Machine-learning estimates, not calculations

Crystal, Theory, Remark, Work of separation [J/m2]
P-3m1 Tm2O2S(0001) on F-43m YNiBi(110), surrogate r2SCAN+rVV10, -, 1.4
rhombohedral Pt₂Te₃(0001) on rhombohedral LaAlO₃(0001), surrogate r2SCAN+rVV10, this method failed a lab check: work of separation, 0.3
Im-3m Cr(100) on F-43m InP(100), surrogate r2SCAN+rVV10, this method failed a lab check: work of separation, 2.6